Estimated by a model fitted to DFT

| Formula | Method | Remark | Result |
|---|---|---|---|
| cubic TiN(100) covered by tetragonal NbAs(101) | estimated r2SCAN+rVV10 | - | separation work 1.54 J m⁻² |
| Rh(111)/Al-terminated 211 MAX-structured Ta2AlC(0001) | estimated r2SCAN+rVV10 | this method has passed no lab check, and failed one on pairs that react | ideal work of separation (W_sep) 5.15 J m⁻² |
| P-6m2 WC(10-11) on P63mc MgTe(10-10) | estimated r2SCAN+rVV10 | this method failed a lab check: work of separation | separation work 1.42 J m⁻² |
| orthorhombic WTe2(001) covered by monoclinic Nb6C5(11-1) | estimated r2SCAN+rVV10 | - | separation work 1.35 J m⁻² |
| tetragonal NbPd3(001) covered by tetragonal NbGa3(101) | estimated r2SCAN+rVV10 | - | separation work 3.76 J m⁻² |
| orthorhombic Pb3O4(100) covered by cubic ZrO2(110) | estimated r2SCAN+rVV10 | - | separation work 1.04 J m⁻² |
| Fm-3m TaC(100) on F-43m SiGe(110) | estimated r2SCAN+rVV10 | this method failed a lab check: work of separation | separation work 1.53 J m⁻² |
| monoclinic Ga2O3(100) covered by cubic LiAlSi(100) | estimated r2SCAN+rVV10 | - | separation work 1.08 J m⁻² |
| I-42m Cu2CdSnTe4(101) on Pnma TlF3(010) | estimated r2SCAN+rVV10 | - | separation work 1.11 J m⁻² |
| TiO2(101) [P42/mnm] covered by cubic Rh(111) | estimated r2SCAN+rVV10 | this method failed a lab check: work of separation | separation work 1.64 J m⁻² |
| tetragonal MnO2(100) covered by cubic SrMg(100) | estimated r2SCAN+rVV10 | this method failed a lab check: work of separation | separation work 3.37 J m⁻² |
| Im-3m W(110) on P6/mmm SrPd5(0001) | estimated r2SCAN+rVV10 | - | separation work 5.06 J m⁻² |